Surrogate-model predictions.

We ran ML-r2SCAN+rVV10 on Na$_2$GeAs$_2$ (Ibam) and found that its transverse contraction ratio is 0.321.
When MnMgSe$_2$ (R-3m) is calculated with ML-r2SCAN+U, the transverse contraction ratio is 0.252.
When ordered Mg$_{2.25}$Zn$_{0.75}$P$_2$ (P1) is calculated with ML-r2SCAN, the transverse contraction ratio is 0.265.
When YTaSn (P4/nmm) is calculated with ML-r2SCAN, the transverse contraction ratio is 0.321.
When Mo$_9$La$_5$CN$_{10}$ (Pmmm) is calculated with ML-r2SCAN, the transverse contraction ratio is 0.267.
We ran ML-r2SCAN+rVV10 on Bi$_2$La$_3$Ca (P-4m2) and found that its transverse contraction ratio is 0.258.
When Sc$_3$K$_3$PoSe$_5$ (P2$_1$/m) is calculated with ML-r2SCAN, the transverse contraction ratio is 0.242.
When Ga$_{12}$PdSr$_4$ (Im-3m) is calculated with ML-r2SCAN, the transverse contraction ratio is 0.232.
When HfTiSnN (P-3m1) is calculated with ML-r2SCAN, the transverse contraction ratio is 0.262.
We ran ML-r2SCAN on V6BiSi (Pm-3) and found that its transverse contraction ratio is 0.309.
We ran ML-r2SCAN+U on Nb$_3$Y$_3$Ca$_8$O$_{24}$ (P2) and found that its transverse contraction ratio is 0.298.
We ran ML-r2SCAN on PdRu$_4$Hf$_5$ (P4/mmm) and found that its transverse contraction ratio is 0.318.
We ran ML-r2SCAN on PbK$_2$O$_3$ (Cmc2$_1$) and found that its transverse contraction ratio is 0.315.
We ran ML-r2SCAN on HfAu$_2$La$_2$Ge (P3m1) and found that its transverse contraction ratio is 0.331.
We ran ML-r2SCAN on CaZrN2 (P4/nmm) and found that its transverse contraction ratio is 0.330.
We ran ML-r2SCAN on SrZn$_5$Rh$_6$ (Immm) and found that its transverse contraction ratio is 0.323.
We ran ML-r2SCAN on Nb$_{48}$As$_{16}$PdPt$_7$ (P-62m) and found that its transverse contraction ratio is 0.318.
When GdRbSiS$_4$ (P2$_1$2$_1$2$_1$) is calculated with ML-r2SCAN+rVV10, the transverse contraction ratio is 0.260.
We ran ML-r2SCAN on Fe$_2$Zn$_{12}$Al$_6$Mn$_{12}$NaGe$_6$ (C2) and found that its transverse contraction ratio is 0.242.
We ran ML-r2SCAN on NbEu$_2$K$_2$P$_7$O$_{24}$ (P2$_1$) and found that its transverse contraction ratio is 0.234.
When InFeSc$_2$ (P1) is calculated with ML-r2SCAN, the transverse contraction ratio is 0.304.
When NaCl-type GdO is calculated with ML-r2SCAN+U, the transverse contraction ratio is 0.280.
We ran ML-r2SCAN on AgCa$_2$Ge (P4/mmm) and found that its transverse contraction ratio is 0.242.
When Mn$_2$Zr$_5$Ge (I4/mcm) is calculated with ML-r2SCAN, the transverse contraction ratio is 0.307.